Surrogate-model predictions for real and hypothetical materials (not simulated directly)

| compound | space group | theory | remark | result |
|---|---|---|---|---|
| Hg3Cd2As3P7 | I212121, No. 24 | ML-HSE | - | Young's modulus 66 GPa |
| K2SeBr6 | P21/c, No. 14 | ML-HSE | - | electronic polarisability 34 Å³ per formula unit |
| (NH4)2Zn(NH3)2(C2O4)Cl2 | P2/c | ML-r²SCAN+rVV10 | - | net moment 0.00 μB/atom |
| Cr8Nb3Ti2Hf3O32 | P4/mbm, No. 127 | ML-r²SCAN+U | - | width of hyperbolic range 0.00 eV |
| SnRh3Sr2 | P63/mmc, No. 194 | ML-r²SCAN | - | elastic constant (C11) 155 GPa |
| Sr2MnRuO6 | P4mm | ML-r²SCAN+U | - | interband ε2 (2 eV) 4.5 |
| junction between ZnxCd1−xSe (x = 0.0625) and zinc selenide grown on InP(110) | - | ML-HSE06 with spin–orbit coupling | - | estimated first layer's gap 1.4 eV |
| Sr6N3H2Cl | P-3m1 | ML-r²SCAN | - | r2SCAN gap without the coupling 2.1 eV |
| Co2InMg3As5 | P4/nmm, No. 129 | ML-r²SCAN | - | reflectance (550 nm) 48 % |
| (010)-oriented MoRbCsO4 surface | P21/c, No. 14 | ML-r²SCAN | - | estimated gap at face 4.7 eV |
| IrV3Mg2 | R-3m, No. 166 | ML-r²SCAN | - | mean interband ε2 from 800 to 2500 nm 45 |
| Ba2Au2In | C2/m | ML-r²SCAN+rVV10 | - | cohesive energy with spin-orbit coupling 3.6 eV/atom |
| AuCs2H5 | I4mm, No. 107 | ML-r²SCAN shifted to the HSE06 gap | - | direct absorption at 589 nm 0 per μm |
| NiYLaSbO7 | P-1, No. 2 | ML-r²SCAN | - | Young's modulus 164 GPa |
| T′-CuEu2O4 | - | ML-r²SCAN | - | hole mass (in the ab plane) 1.0 m_e |
| MoSc3C3 | Cmcm, No. 63 | ML-r²SCAN | - | states at the Fermi level 0.39 per eV per atom |
| NbB12 | Fm-3m, No. 225 | ML-r²SCAN | - | cohesive energy 6.3 eV/atom |
| Ni2AlTi3 | P4/mmm, No. 123 | ML-r²SCAN | - | states at Fermi level with spin-orbit coupling 0.8 per eV per atom |
| Eu2LiGe3 | Pnnm, No. 58 | ML-r²SCAN | - | longitudinal sound speed 3.8 km/s |
| TiRh3 on a 6H-SiC(000-1) substrate | - | ML-r²SCAN with HSE06 band edges | this method failed a lab check | hole barrier 1.9 eV |
| Ti6MoPd | C2/c | ML-r²SCAN | - | largest spin moment within a sphere 0.5 μB |
| BaTaMoO6 | C2 | ML-r²SCAN+U | - | distance to the next conduction band of its spin 0.1 eV |
| Sn3PtZr4 | I4/mmm, No. 139 | ML-r²SCAN | - | interband ε2 (2 eV) 18 |
| aluminum germanium oxide glass (Al0.86Ge0.14O1.57) | - | ML-r²SCAN+rVV10 | a learned potential made the glass | mean bond length 1.82 Å |